ML estimates:

Q: What does ML-r2SCAN+rVV10 give for Ti3Al (0001) grown on ZnGeP2 (110) (remark: this method failed a lab check)?
A: The work of separation is 2.91 J m-2.

Q: What does an ML model of a dielectric-dependent hybrid+SOC give for the KxNa1−xNbO3 (x = 0.5)–LaScO3 heterointerface, strained to LaScO3 (001) (remark: this method failed a lab check)?
A: The conduction-band offset (LaScO3 minus K0.5Na0.5NbO3) is 3.09 eV.

Task: estimate the ML-r2SCAN+U result for WCaO4 (space group P2/c).
Answer: K_0 99 GPa

Task: estimate the ML-HSE06 result for a Sc-on-Mg antisite defect (ScMg) in Sc4Mg3O9 (space group R-3m) (remark: further charges may be stable).
Answer: (1+/0) defect level above the top of the valence band 5.18 eV

Q: What does ML-r2SCAN give for PtRuNi3 (space group P-1) (remark: without LO-TO splitting)?
A: The top zone-centre optical mode is 264 cm^-1.

Q: What does ML-r2SCAN with HSE06 band edges give for a missing Sr atom (VSr) in Sr3P2 (space group P-3m1) (remark: further charges may be stable)?
A: The (1+/0) defect level above the top of the valence band is 0.24 eV.

Q: What does ML-r2SCAN+rVV10 give for the (001) surface of HgZn2Se3 (space group P42/mnm)?
A: The surface energy γ is 0.39 J m-2.

Task: estimate the ML-r2SCAN+rVV10 result for the (0001) surface of SrZn2As2 (space group P-3m1).
Answer: ionization energy 4.76 eV

Q: What does ML-r2SCAN+D3 give for amorphous Ge-Se-Te-Sc (25 at.% Se, 21 at.% Te and 14 at.% Sc, balance Ge) (remark: a learned potential made the glass)?
A: The energy of formation is -0.31 eV atom⁻¹.

Q: What does ML-HSE06 give for Cu6La2Ca2O13 (space group Pmn21)?
A: The ε_∞ is 7.08.

Task: estimate the ML-r2SCAN+rVV10 with HSE06 band edges result for Te vacancy in BiIn3Te6 (space group R3m) (in the growth that favours it most) (remark: further charges may be stable).
Answer: defect formation enthalpy with the Fermi energy at midgap 0.90 eV

Task: estimate the ML-r2SCAN with HSE06's shift result for amorphous Si60Mg26P14 oxide (remark: a learned potential made the glass; this method failed a lab check).
Answer: estimated E_Tauc 6.74 eV